Sn(100) on MgF2(101) (rutile structure) was studied in ML-r2SCAN+rVV10 with HSE06 band edges, where its Schottky barrier Φ_n equals 3.08 eV.
BaF₂(110) (fluorite structure) with a V(110) overlayer was studied in ML-r2SCAN+rVV10 with HSE06 band edges, where its Schottky barrier Φ_n equals 2.16 eV.
Au(001) on Bi2O3(010) (bismite structure) was studied in ML-r2SCAN+rVV10 with HSE06 band edges, where its Schottky barrier Φ_n equals 1.68 eV.
Within ML-r2SCAN+rVV10 with HSE06 band edges, MgTiO₃(0001) (ilmenite structure) with a Ni(001) overlayer is found to have a Schottky barrier Φ_n of 1.66 eV.